The numbers that follow are not calculations or measurements: all are machine-learned estimates of what the specified method would give. Some random noise has been added.

Question: For Be on Ge(110) with the Se-on-Ge substitution at the interface (remark: an idealized interface), what is the interface segregation energy (lowest-energy interface site minus semiconductor bulk site) in ML-r²SCAN? Answer: -1.8 eV.
The short answer is that the ML-r²SCAN solute segregation energy (energy with the dopant at its preferred interface site less that with it in the semiconductor) for the N_i defect at the plane of contact between a-ErLaO3 and Si(100) (remark: an idealized interface; a learned potential made the glass) is -2.37 eV.
For reference, the ML-r²SCAN segregation energy (energy change on moving the dopant from inside the semiconductor to its most stable interface site) for a single Pd interstitial at the boundary between SiGe(110) and a film of V3Si (remark: an idealized interface) is about -1.9 eV.
Modelling the Er3Si5/Ge(110) interface with N occupying one Ge site (remark: an idealized interface) with ML-r²SCAN, one finds that the dopant segregation energy (best interface site relative to the semiconductor interior, negative if the interface is preferred) is -2.01 eV.
If you need the segregation energy (energy change on moving the dopant from inside the semiconductor to its most stable interface site) for one F atom in an interstitial position at the plane of contact between AuZn and Si(110) (remark: an idealized interface), ML-r²SCAN gives -1.51 eV.
The dopant segregation energy (positive if the dopant prefers the semiconductor interior to every interface site) obtained with ML-r²SCAN for the Yb (fcc)/Ge(110) heterointerface hosting substitutional Be on the Ge site (remark: an idealized interface) is about -0.9 eV.
With exchange and correlation described by ML-r²SCAN, the interfacial segregation energy (energy at the preferred interface site, taking the semiconductor interior as zero) for a single Sn atom replacing Si at the Si(110) face beneath a layer of Sc3In (relaxed from COD 2310365) (remark: an idealized interface) is about -0.6 eV.
According to ML-r²SCAN, the segregation energy (negative when the best interface site is more stable than a site inside the semiconductor) for the Mg_Si substitutional defect at the buried interface of a-HfSiO4-covered Si(100) (remark: an idealized interface; a learned potential made the glass) equals -0.83 eV.
The ML-r²SCAN segregation energy (negative when the best interface site is more stable than a site inside the semiconductor) for Mo3Si on Ge(111) with an interstitial vanadium atom at the interface (remark: an idealized interface) is -3.37 eV.
The table lists the ML-r²SCAN bulk-to-interface transfer energy (dopant energy at the best interface site minus that in the semiconductor) for Y on Ge(111) with one Zn atom in place of a host Ge atom at the interface (remark: an idealized interface) as -0.8 eV.
[ML-r²SCAN] The bulk-to-interface segregation energy for a single Na interstitial at the interface that Si(100) forms with TiRh3 (relaxed from COD 1537861) (remark: an idealized interface) is -2.7 eV.
Modelling the Bi-on-Ge substitution sitting between the Rh film and the Ge(100) surface (remark: an idealized interface) with ML-r²SCAN, one finds that the best-site segregation energy is -1.1 eV.
The table lists the ML-r²SCAN segregation energy per dopant atom for interstitial C at the boundary between Si(111) and a film of Pd (remark: an idealized interface) as -1.7 eV.
As for one vanadium atom in an interstitial position placed at the Yb3Ge5 (AlB2 type with ordered vacancies)-on-Si(111) interface (remark: an idealized interface), the minimum segregation energy (interface minus semiconductor interior, at the most favourable site) with ML-r²SCAN comes out at about -0.87 eV.
In ML-r²SCAN, the interface segregation energy associated with interstitial Ru placed at the Eu (bcc)-on-Si(100) interface (remark: an idealized interface) is -5.4 eV.
The ML-r²SCAN value of the solute segregation energy (energy with the dopant at its preferred interface site less that with it in the semiconductor) for the Ga-on-Ge substitution at the interface of Ni3Ge on Ge(100) (remark: an idealized interface) is -0.36 eV.
Question: For an interstitial Sc atom at the junction of a-Sc2O3 and Si3Ge(001) (remark: an idealized interface; a learned potential made the glass), what is the dopant segregation energy (best interface site relative to the semiconductor interior, negative if the interface is preferred) in ML-r²SCAN? Answer: -4.3 eV.
